{"compound": "HgH", "space_group": "Fddd", "method": "ML-r2SCAN+rVV10", "ΔH_f [eV per atom]": 0.15}
{"compound": "InNi6", "space_group": "P3m1", "method": "ML-r²SCAN", "ΔH_f [eV per atom]": 0.03}